Q: What does ML-r2SCAN+rVV10, averaged at 300 K give for ZnBe₂Se₃ (space group Fdd2)?
A: The mean hole effective mass mh* is 0.65 m_0.

Q: What does ML-r2SCAN+rVV10 give for Mg₄In₂Cu₂GeTe₈Se₃ (space group P-1)?
A: The valence-band hole effective mass is 1.18 m_0.

Task: estimate the ML-DFT-r2SCAN result for Mg₃Al₂O₆ (space group I4/mmm).
Answer: valence-band hole effective mass 1.39 m_0

Q: What does ML-r2SCAN+rVV10 give for Sr2Cd2O2TeSe (space group P3m1)?
A: The valence-band hole effective mass is 0.65 m_0.

Task: estimate the ML-r2SCAN+rVV10 result for Cs2PtIBr3 (space group Amm2).
Answer: valence-band hole effective mass 5.3 m_0

Q: What does ML-r2SCAN+rVV10 give for YMg3AsP2 (space group P21/m)?
A: The valence-band hole effective mass is 0.51 m_0.

Task: estimate the ML-r2SCAN+U result for Ba₈Ni₁₃Pd₃PbF₅₀ (space group P1).
Answer: valence-band hole effective mass 24.0 m_0

Q: What does ML-r2SCAN+rVV10 give for CsRbSnSe2Te (space group Cmc21)?
A: The valence-band hole effective mass is 1.35 m_0.

Q: What does ML-r2SCAN+rVV10 give for K4Ta4Te3SeBr16 (space group Cc)?
A: The valence-band hole effective mass is 4.6 m_0.

Task: estimate the ML-DFT-r2SCAN result for ZnSeO₃·H₂O (space group P2₁2₁2₁).
Answer: valence-band hole effective mass 4.4 m_0

Task: estimate the ML-DFT-r2SCAN result for KNaRhF₅ (space group C2/c).
Answer: valence-band hole effective mass 8.1 m_0

Task: estimate the ML-r2SCAN+rVV10 result for Rb₂Pr₂Th₃Se₁₇ (space group R-3m).
Answer: valence-band hole effective mass 1.26 m_0

Task: estimate the ML-r2SCAN+rVV10 result for RbZnScSe₃ (space group Cmcm).
Answer: valence-band hole effective mass 0.57 m_0

Q: What does ML-r2SCAN+U give for AgCr3O8 (space group C2/m)?
A: The valence-band hole effective mass is 6.0 m_0.

Q: What does ML-DFT-r2SCAN give for MgAlBO₄ (space group Imma)?
A: The valence-band hole effective mass is 2.12 m_0.

Task: estimate the ML-DFT-r2SCAN result for AgRhS₂ (space group R-3m).
Answer: valence-band hole effective mass 1.36 m_0